These calculated values have been blurred a little, so none is exact

Task: estimate the approximate HSE06 result for the Hf_Al substitutional defect and La on the Al sublattice side by side in α-Al2O3 [R-3c] (remark: some electrons of Hf_Al–La_Al(-2) may be the host's own; the host may rearrange around Hf_Al–La_Al(-2)).
Answer: CBM-referenced depth of ε(-1/-2) -0.06 eV

Task: estimate the approximate HSE06 result for the H interstitial paired with a vacant O site at nearest-neighbour distance in sinoite (Si2N2O).
Answer: ε(-1/-2) referenced to the valence band edge 6.2 eV

Task: estimate the approximate r2SCAN result for the +4 state of Ti interstitial in HfO2 (monoclinic).
Answer: rate-limiting migration barrier (along [1 0 1]) 2.69 eV

Q: What does approximate HSE06 give for a nearest-neighbor pair of a Si atom occupying a Zn site and S in place of one O atom in wurtzite ZnO?
A: The fixed-charge binding energy for S_O(0) + Si_Zn(+2) → S_O–Si_Zn(+2) is -0.64 eV.